Surrogate-model predictions

fcc Cu(111)/orthorhombic BaCl2(001) by ML-r2SCAN+rVV10 (remark: this method failed a lab check: work of separation) => work of separation 0.54 J/m²
AlB2-type YSi2(10-10)/tetragonal Sn(100) by ML-r2SCAN+rVV10 => work of separation 1.09 J/m²
orthorhombic CsS(010)/SiO2(101) (P4_12_12) by ML-r2SCAN+rVV10 => work of separation 1.67 J/m²
P63/mmc Nb2AlC(0001) on R3m GeTe(11-20) by ML-r2SCAN+rVV10 (remark: this method failed a lab check: work of separation) => work of separation 2.98 J/m²
I4/mcm CuAl2(110) on Fddd SrN6(001) by ML-r2SCAN+rVV10 (remark: this method failed a lab check: work of separation) => work of separation 0.71 J/m²
cubic BaMoO3(111)/tetragonal TiAl(101) by ML-r2SCAN+rVV10 => work of separation 3.33 J/m²
hexagonal YGa2(10-11)/hexagonal AuSn(10-10) by ML-r2SCAN+rVV10 => work of separation 1.71 J/m²
orthorhombic PdP2O6(210)/tetragonal La2O2Te(102) by ML-r2SCAN+rVV10 => work of separation 1.32 J/m²